Estimated by a model fitted to DFT

| Compound | Functional | Work of separation (WoS) [J/m2] |
|---|---|---|
| R-3m CuFeO2(01-12)/R-3m CuRhO2(01-12) junction | ML-r²SCAN+rVV10 | 2.5 |